Machine-learning estimates, not calculations

crystal  symmetry  case  functional  remark  result
4H-SiC  -  Te on C's site next to interstitial F  surrogate HSE06  -  energy lowering upon pairing, Te_C(+2) + F_i(+1) → Te_C–F_i(+3) -0.42 eV
monoclinic HfO2  -  Sc substituting for Hf next to Ag at a site normally held by Hf  ML-predicted HSE06  -  binding energy (Fermi level at the conduction band's bottom) -0.49 eV
alpha-Al2O3  R-3c  Mg_Al-Se_O pair  ML-predicted HSE06  shallow levels aren't counted  energy of the +2/+1 transition above the valence band top 1.13 eV